Machine-learning estimates (not simulated directly).

Compound & Space group & Theory & Result \\
\hline
Ba7TiBi2As6Au & Immm & ML-r²SCAN+rVV10 & elastic modulus c13 24 GPa \\
tetragonal CoNb₂Ni₂ & #127 & ML-r2SCAN & reflectance (λ = 650 nm) 54.7 % \\